Estimates for ideal, clean interfaces

the Co₂FeAl(100)/BaAgP(10-10) interface was studied in estimated r²SCAN+rVV10 (remark: this method failed a lab check: work of separation), where its work of interfacial separation equals 2.26 J m-2. Within estimated r²SCAN+rVV10, the TiSe₂(0001)/TiSi₂(111) (Fddd) interface is found to have a work of interfacial separation of 0.51 J m-2. the PtCoO₂(11-20)/MnO(100) interface was studied in estimated r²SCAN+rVV10 (remark: this method failed a lab check: work of separation), where its work of interfacial separation equals 1.67 J m-2. Within estimated r²SCAN+rVV10, the Ru₅Si₃(010)/Y₃Ge₄(001) interface is found to have a work of interfacial separation of 3.22 J m-2.